Surrogate-model predictions

We ran ML-predicted HSE06 on B in place of one Zr atom next to a Ca_Zr substitution in monoclinic ZrO2 (remark: shallow levels aren't counted) and found that its thermodynamic charge transition level (0/-1) from the valence band is 1.01 eV.
We ran ML-predicted HSE06 on the Nb_Si-V_O pair in alpha-quartz SiO2 (remark: shallow levels aren't counted) and found that its transition level above valence band (+1/0) is 4.33 eV.
When a pair made of a Ga vacancy defect and an interstitial vanadium atom in β-Ga$_2$O$_3$ is calculated with ML-estimated HSE06 (remark: shallow levels aren't counted), the (0/-1) level relative to the valence band maximum is 2.7 eV.
We ran ML-estimated HSE06 on calcium substituting for aluminum paired with a nitrogen atom at an interstitial site in wurtzite AlN (remark: shallow levels aren't counted) and found that its ε(+1/0) above the valence band maximum is 1.22 eV.
We ran ML-estimated HSE06 on the P_C-V_C pair in 3C-SiC (remark: shallow levels aren't counted) and found that its transition level above valence band (+3/+1) is 1.13 eV.
When Ta at a site normally held by B immediately neighbouring interstitial Be in BN (F-43m) is calculated with ML-estimated HSE06 (remark: shallow levels aren't counted), the ε(+2/+1) − E_V is 3.23 eV.
We ran ML-predicted HSE06 on a nearest-neighbor pair of a Mg atom occupying a Ge site and As on the Ge site in rutile GeO2 (remark: shallow levels aren't counted) and found that its +1/0 charge-state transition energy above the VBM is 0.47 eV.
When one O atom in an interstitial position next to Pd occupying one Si site in c-Si is calculated with surrogate HSE06 (remark: shallow levels aren't counted), the +1/0 level, VBM-referenced is 0.14 eV.
When the Hf vacancy directly beside Mg on the Hf sublattice in HfZrO4 (Pc) (an ordered alloy) is calculated with ML-HSE06 (remark: shallow levels aren't counted), the thermodynamic charge transition level (-4/-6) from the valence band is 2.4 eV.
When a single La atom replacing Si and a single Co interstitial side by side in sinoite (Si2N2O) is calculated with ML-estimated HSE06 (remark: shallow levels aren't counted), the transition level above valence band (+2/+1) is 0.36 eV.
We ran ML-estimated HSE06 on a complex of Re substituting for Si and In substituting for Si at nearest-neighbour separation in hafnon (HfSiO4) (remark: shallow levels aren't counted) and found that its thermodynamic charge transition level (-3/-4) from the valence band is 6.97 eV.
We ran surrogate HSE06 on a single Cu interstitial adjacent to the Ge-on-In substitution in cubic In2O3 (remark: shallow levels aren't counted) and found that its ε(+3/+2) referenced to the valence band edge is 1.11 eV.
When a nearest-neighbor pair of a Te_O substitution and a Ca atom occupying a Hf site in monoclinic HfO2 is calculated with ML-predicted HSE06 (remark: shallow levels aren't counted), the energy of the 0/-2 transition above the valence band top is 2.65 eV.
We ran estimated HSE06 on B on Sc's site next to Si on Sc's site in cubic Sc2O3 (Ia-3) (remark: shallow levels aren't counted) and found that its ε(-2/-3) referenced to the valence band edge is 5.48 eV.
When the H interstitial as a nearest neighbour of an interstitial Be atom in θ-Al2O3 is calculated with estimated HSE06 (remark: shallow levels aren't counted), the thermodynamic charge transition level (+1/-1) from the valence band is 5.9 eV.
We ran estimated HSE06 on an empty Si lattice site immediately neighbouring the Hf_Si substitutional defect in beta-Si3N4 (remark: shallow levels aren't counted) and found that its 0/-1 charge-state transition energy above the VBM is 1.06 eV.
We ran ML-estimated HSE06 on Li on Ti's site next to Sc on Ti's site in tetragonal SrTiO3 (I4/mcm) (remark: shallow levels aren't counted) and found that its position of the -2/-4 level above the VBM is 1.19 eV.
When a nearest-neighbor pair of a Cu interstitial and C on the F site in CaF2 (Fm-3m) is calculated with ML-estimated HSE06 (remark: shallow levels aren't counted), the transition level above valence band (0/-1) is 6.15 eV.